Estimates, from a fitted model

Columns: ML-estimated average atomic volume [Å³]; ML-estimated formation energy [eV atom⁻¹]; ML-estimated thermal conductivity [W/(m K)]
K2Ga2P3 is 25 -0.58 3.12
KNiBr<sub>3</sub> is 28 -1.2 1.01
LiTaZnH<sub>2</sub>O<sub>5</sub> is 9.8 -2.1 1.55
Al<sub>2</sub>GeB<sub>2</sub>O<sub>6</sub>F<sub>2</sub> is 13.2 -2.9 3.57
Nd<sub>2</sub>Ce<sub>2</sub>Sn<sub>3</sub>S<sub>3</sub>O<sub>9</sub> is 16.3 -2.7 2.02
As<sub>6</sub>Cd<sub>5</sub>O<sub>25</sub>V<sub>3</sub> is 13.0 -1.7 2.49
K<sub>2</sub>Co<sub>2</sub>Cr<sub>2</sub>O<sub>7</sub> is 14.7 -1.9 2.69
TiClAs is 21 -1.2 3.56
Mn2TeO6 is 10.9 -1.7 9.0
CoBAs<sub>2</sub>LiPbO<sub>9</sub> is 11.9 -1.8 1.76
Mg<sub>2</sub>Hf<sub>7</sub>O<sub>15</sub> is 11.7 -3.7 3.28
CeEuSn<sub>2</sub>S<sub>6</sub> (space group No. 26) is 23 -1.4 0.74
Sn<sub>2.94</sub>Ge<sub>0.06</sub>Pd is 23 -0.33 19.6
ZrNb2C2 is 13.7 -0.78 37.5
Sr<sub>3</sub>GdFe<sub>4</sub>O<sub>12</sub> is 11.8 -2.4 2.69
CsAuBr4O12 is 16.9 -0.21 1.20
Co<sub>3</sub>H<sub>20</sub>C<sub>16</sub>O<sub>18</sub> is 10.1 -0.67 2.31
KInI<sub>4</sub> is 45 -1.0 0.441
Rb5La2IO9 is 19.1 -2.1 0.92
Pr<sub>3</sub>Ga<sub>5</sub>O<sub>12</sub> garnet is 12.3 -2.9 6.9
ScIr<sub>2</sub>H<sub>7</sub>CNO<sub>8</sub> is 9.8 -1.2 2.01
CoBi<sub>2</sub>MoO<sub>7</sub> is 14.1 -1.6 1.39
strontium thiogallate (SrGa<sub>2</sub>S<sub>4</sub>) is 24 -1.4 2.10
Tl<sub>2</sub>HgSiO<sub>4</sub> is 17.4 -1.5 1.01
ZrSi3C3N2O9 is 16.3 -2.1 6.4
Ca<sub>2</sub>CrCl<sub>4</sub> is 25 -2.2 1.64
Rb<sub>2</sub>ZnGe<sub>2</sub>S<sub>6</sub> is 26 -0.9 1.02
Sr2Al2Se5 (space group Pbca) is 27 -1.7 0.88
KSmS<sub>2</sub>O<sub>7</sub> is 13.8 -2.4 1.78
CdTe<sub>2</sub>F is 25 -0.9 7.8
YbZnAsO is 16.7 -1.8 2.80
Mn6Ti is 12.9 -0.14 10.8